Estimated by a model fitted to DFT

Task: estimate the ML-predicted r2SCAN+rVV10 result for the trigonal Li2ZrF6 (10-11)/orthorhombic Na2PtO2 (011) interface.
Answer: work of separation 0.33 J/m²

Q: What does ML-predicted r2SCAN+rVV10 give for the tetragonal Nb5Te4 (100)/cubic ZrRu (100) interface?
A: The work of separation is 2.2 J/m².

Q: What does ML-predicted r2SCAN+rVV10 give for the orthorhombic IrGe (001)/rhombohedral Ni3S2 (10-11) interface?
A: The work of separation is 1.64 J/m².

Task: estimate the ML-predicted r2SCAN+rVV10 result for the antifluorite Rh2P (111)/hexagonal Hf (0001) interface.
Answer: work of separation 4.07 J/m²

Task: estimate the ML-predicted r2SCAN+rVV10 result for the hexagonal Co (0001)/tetragonal BaWO4 (101) interface (remark: this method failed a lab check: work of separation).
Answer: work of separation 0.5 J/m²

Task: estimate the ML-predicted r2SCAN+rVV10 result for the TiSi2 (021) [Cmcm]/cubic NiAl (110) interface.
Answer: work of separation 2.57 J/m²

Q: What does ML-predicted r2SCAN+rVV10 give for the Fe2P-type Pd2Si (10-10)/rhombohedral SrSn2As2 (0001) interface?
A: The work of separation is 1.23 J/m².

Task: estimate the ML-predicted r2SCAN+rVV10 result for Cmcm Y3Ge4(001) on Pbam Ru5Si3(110).
Answer: work of separation 3.65 J/m²

Q: What does ML-predicted r2SCAN+rVV10 give for the tetragonal Ti5Te4 (110)/monoclinic MoO2 (10-1) interface?
A: The work of separation is 1.06 J/m².

Task: estimate the ML-predicted r2SCAN+rVV10 result for the cubic YbHg (110)/full-Heusler Co2FeAl (110) interface.
Answer: work of separation 2.42 J/m²

Task: estimate the ML-predicted r2SCAN+rVV10 result for Pm-3m KMgF3(100) on P42/mnm MgH2(100).
Answer: work of separation 0.47 J/m²

Q: What does ML-predicted r2SCAN+rVV10 give for the face-centered cubic Pt (111)/zircon-type CaCrO4 (101) interface (remark: this method failed a lab check: work of separation)?
A: The work of separation is 0.82 J/m².

Q: What does ML-predicted r2SCAN+rVV10 give for the orthorhombic Pt3Ge2 (100)/trigonal Sb2Te (0001) interface?
A: The work of separation is 1.61 J/m².

Task: estimate the ML-predicted r2SCAN+rVV10 result for the orthorhombic CaAg (010)/tetragonal MgH2 (101) interface (remark: this method failed a lab check: work of separation).
Answer: work of separation 0.88 J/m²

Q: What does ML-predicted r2SCAN+rVV10 give for the orthorhombic ZrGe2 (021)/orthorhombic NiGe (101) interface?
A: The work of separation is 2.33 J/m².

Task: estimate the ML-predicted r2SCAN+rVV10 result for the orthorhombic IrSi (010)/orthorhombic NbB (010) interface.
Answer: work of separation 4.27 J/m²